Surrogate-model predictions for materials that may not exist (not simulated directly):

When CsLi4ClO7 [C222_1] is calculated with ML-DFT-HSE06, the reflectance below the gap is 0.0475.

When ScAl3Te4 [P6_3mc] is calculated with ML-DFT-HSE06, the reflectance below the gap is 0.217.

When NaYCr4S8 [F-43m] is calculated with ML-DFT-HSE06, the reflectance below the gap is 0.190.

When MnNbWO6 [P4_2nm] is calculated with ML-DFT-HSE06, the reflectance below the gap is 0.176.

We ran ML-DFT-r2SCAN on Sr5SeO4 [I-4m2] and found that its reflectance below the gap is 0.106.

We ran ML-DFT-HSE06 on Na4PdPtCl8 [Pnnm] and found that its reflectance below the gap is 0.0654.

We ran ML-r²SCAN+U+rVV10 and HSE06 on NaCeUBr8 [P-1] and found that its reflectance below the gap is 0.083.

When K2Y2PdS2I4Cl4 [Cc] is calculated with ML-DFT-HSE06, the reflectance below the gap is 0.123.

When Sr2InHoO6 [Cmcm] is calculated with ML-DFT-r2SCAN, the reflectance below the gap is 0.105.

We ran ML-DFT-HSE06 on Be3N2 [Ia-3] and found that its reflectance below the gap is 0.127.

When HfNb3F6 [R-3] is calculated with ML-DFT-HSE06, the reflectance below the gap is 0.135.

We ran ML-DFT-HSE06 on W2CaTe4Se2 [P3m1] and found that its reflectance below the gap is 0.283.

We ran ML-DFT-HSE06 on Li2NiFeF7 [Imma] and found that its reflectance below the gap is 0.0410.

When Ba6Ce4PoO16 [Pbam] is calculated with ML-DFT-HSE06, the reflectance below the gap is 0.125.

We ran ML-r²SCAN+U and HSE06 on PbCoF6 [R-3] and found that its reflectance below the gap is 0.0584.

We ran ML-DFT-r2SCAN on AgBF4 [Pnma] and found that its reflectance below the gap is 0.0404.